Estimates for ideal, clean interfaces

With surrogate r²SCAN+rVV10, we obtain for R-3c Al2O3(01-12) on R-3m Sr3P2O8(0001) a work of separation of 1.24 J/m².

Calculations on Al3Sc(111) on Mo2C(101) (ζ-Fe2N structure) with surrogate r²SCAN+rVV10 (remark: this method has passed no lab check, and failed one on pairs that react) yield a work of separation of 3.45 J/m².

Calculations on Pnma SrNbO3(100) deposited on P6_3/mmc Ti2AlC(0001) with surrogate r²SCAN+rVV10 yield a work of separation of 2.88 J/m².

With surrogate r²SCAN+rVV10, we obtain for Cmcm Ta3N5(110) deposited on P2/c YTaO4(001) a work of separation of 1.48 J/m².